Crystal; Symmetry; Case; Functional; Remark; Result
NbLi2I6; R-3; -; ML-HSE; -; predicted least direct gap 1.26 eV
Al4PdRh3; P4/mmm; -; ML-r²SCAN; -; resistivity times mean free path 15.0 ×10⁻¹⁶ Ω m²
AlZr4As; P4/mcc; -; ML-r²SCAN; -; hydrostatic bulk modulus 117 GPa
Ga2Al2ScZr; I41/acd; -; ML-r²SCAN; -; density 5.08 g/cm³
Cs3Sr2Si2AgO8; Pc; -; ML-r2SCAN with spin–orbit coupling; -; conduction spin splitting 0.0 meV
SrLaPd2Zn4; Amm2; -; ML-r²SCAN; -; interband ε2 (2 eV) 15.4
Ag4Ga3Zn7Zr6Eu3; Immm; -; ML-r²SCAN; -; states at the Fermi level 0.613 per eV per atom
SnNiSc; P-62m; -; ML-r²SCAN; -; states at Fermi level 0.287 per eV per atom
SnZn3; P63/mmc; -; ML-r²SCAN; -; mean interband ε2 from 800 to 2500 nm 75.1
ordered Cs1.2Rb0.8HfCl5F; I-42m; -; ML-r2SCAN with spin–orbit coupling; -; r2SCAN gap with the coupling 4.58 eV
GdLiSi2N4; I-4; -; ML-r²SCAN; -; largest longitudinal g 44 mV m/N
V3Nb2As2; C2/m; -; ML-r²SCAN; -; spin polarisation of current -1 %
CoZrAs(210) slab; Pnma; -; ML-r²SCAN; -; tensile surface stress averaged over directions 2.03 N/m
GaSrGeF; P3m1; -; ML-r²SCAN; -; hole polaron binding 19.6 meV
Se5Pt2Ag; R3m; -; ML-r²SCAN; -; reflectance (450 nm) 44.0 %
InCd2AgS4; Pmn21; temp. 300 K; ML-r²SCAN; -; median free path (heat carriers) 45 nm
IrFe2Ge4; C2/m; -; ML-r²SCAN; -; interband ε2 (5 eV) 12.8
podlesnoite (BaCa2C2O6F2); -; substitutional Y on the Ca site, at the allowed chemical potentials that minimize its formation energy; ML-r2SCAN with HSE06 band edges; further charges may be stable; formation energy with Fermi level at valence band top (charge 0) 2.33 eV
V3Y2Ba2; P1; -; ML-r²SCAN; -; reflectance (550 nm) 52.0 %
Gd2Co7-type Ni7La2; -; -; ML-r²SCAN; -; interband ε2 (5 eV) 8.41
InMg2LiO4; I-4; -; ML-HSE; -; density 3.89 g/cm³
Zn7CuAu2; P-4m2; -; ML-r²SCAN; -; reflectance (550 nm) 72.4 %
GaIn5S6; P21/m; temp. 300 K; ML-r²SCAN; -; lattice thermal diffusivity 0.85 mm²/s
Cu3Zn2Ti18Hf12La3Ca2; R3m; -; ML-r²SCAN; -; interband ε2 (3 eV) 13.7
Al2BaSb2; P63/mmc; -; ML-r²SCAN; -; vibrational free energy (1000 K) -436 meV/atom
W9Ru6Ga6Ca3C4; Cmm2; -; ML-r²SCAN; -; Debye temperature 386 K
InAuAg2Se4; I-42m; -; ML-r²SCAN; -; formation energy with spin-orbit coupling -0.19 eV/atom
AgPd2Co; P-6m2; -; ML-r²SCAN; -; states at Fermi level with spin-orbit coupling 0.72 per eV per atom
Cu2Ni6Te6Ir3Ru6; P2/m; -; ML-r²SCAN; -; interband ε2 (0.75 eV) 44.4
YbInGa; Pnma; -; ML-r²SCAN; -; density 8.64 g/cm³
glassy Al0.81Ti0.09Zr0.06Ta0.04O1.615; -; -; ML-r2SCAN+rVV10; a learned potential made the glass; mean bond length 1.859 Å
Ni2EuP4; Fddd; -; ML-r²SCAN; -; volume 16.2 Å³/atom